Approximate values: calculated results with some random noise added.

For the change in electron Schottky barrier height of the Ge-site Al impurity in the amorphous overlayer of Ti$_{0.50}$(Si,Ge)0.50/Si$_{0.5}$Ge$_{0.5}$ contact sample #4 (site #3, neighbors Ti ×4, Ge ×2, Si ×1), approximate HSE06 + spin-orbit coupling yields about 0.09 eV.
In approximate HSE06 hybrid DFT, the migration energy along [0 1 0] associated with Na$_{i}$ diffusion in ordered crystalline IGZO (P2/m, q=+1) is about 0.8 eV.
The approximate HSE06 hybrid DFT value of the association energy (positive = bound) for neutral defects for a Fe atom occupying a Ga lattice site complexed with an In atom occupying a Ga lattice site in gallium nitride is -0.39 eV.
Approximate HSE06 hybrid DFT puts the band offset CBM(In$_{0.25}$Ga$_{0.75}$N) − CBM(GaN) for the In$_{0.25}$Ga$_{0.75}$N/GaN(0001) interface at about -0.51 eV.
The approximate HSE06 hybrid DFT result for the (2-/4-) defect level above the top of the valence band of a B atom occupying a Si lattice site complexed with a P atom occupying a Si lattice site in beta-silicon nitride (remark: some electrons of B_Si–P_Si(-4) may be the host's own; B_Si–P_Si(-4) may not be converged) is about 5.70 eV.
Evaluating the association energy (positive = bound) for neutral defects for Y on Al's site next to Y on Al's site in alpha-Al2O3 (R-3c) with approximate HSE06 hybrid DFT gives -0.49 eV.
The approximate r2SCAN meta-GGA number for the migration energy along [0 0 1] of Mo$_{i}$ diffusion in orthorhombic disilicon dinitride oxide (Cmc2$_{1}$, q=+2, unpaired electrons: 4) is about 0.4 eV.
As for S substituting for Si on the film side of the interface between Si and amorphous Ti$_{0.50}$Si$_{0.50}$ (sample 7, site 11, coordinated by 7 Ti and 2 Si), the segregation energy ΔE$_{seg}$ vs. bulk with approximate HSE06 + spin-orbit coupling comes out at about -2.75 eV.
System: Mo$_{i}$ diffusion in β-gallium oxide (C2/m, q=+2, unpaired electrons: 2) (remark: In r2SCAN a form with the displaced host atom further from the guest, or the host further rearranged, lies up to 0.3 eV below the lowest compact form); functional: approximate r2SCAN meta-GGA; migration energy along [0 1 0]: about 1.2 eV.
Based on approximate r2SCAN (Ansatz), the average segregation energy per defect for a Σ5(310) grain boundary in Co with S at interstitial site 1 and B at interstitial site 3 is estimated at about -1.92 eV.
In this work, the band offset CBM(second layer) − CBM(first layer) for AlAs0.125Sb0.875/Al0.5625Ga0.4375As0.125Sb0.875 on In0.0625Al0.9375Sb(001) at the approximate HSE06 + spin-orbit coupling level is about -0.2 eV.
Applied to a F atom occupying an O lattice site complexed with a Zr atom occupying a La lattice site in hexagonal lanthanum oxide (P$\bar{3}$m1) (remark: a level of F_O–Zr_La(-2) may be missing), approximate PBE0 gives the association energy (positive = bound) for F$_{O}$ (q = -1) + Zr$_{La}$ (q = -1) -> (F$_{O}$–Zr$_{La}$) (q = -2) as about -0.05 eV.
The band offset VBM(first layer) − VBM(second layer) for the AlN–AlGaN (Al fraction 0.375) heterointerface, pseudomorphic on GaN(0001) (remark: this method failed a lab check: barrier for holes), according to approximate HSE06 + spin-orbit coupling, is about -0.29 eV.
In the approximate r2SCAN+rVV10 with HSE06 band edges description of monolayer PbI$_{2}$ stacked on monolayer WSi$_{2}$N$_{4}$, the band offset CBM(top layer) − CBM(bottom layer) is -1.23 eV.
For monolayer BiOBr on Ru(10-10), the ideal work of separation (unrelaxed) at the approximate r2SCAN+rVV10 level of theory is about 0.7 J/m2.
The association energy (positive = bound) for W$_{Hf}$ (q = -1) + Y$_{Hf}$ (q = -1) -> (W$_{Hf}$–Y$_{Hf}$) (q = -2) that approximate HSE06 hybrid DFT assigns to W on Hf's site next to Y on Hf's site in HfZrO4 (Pc, an ordered alloy) is -0.06 eV.
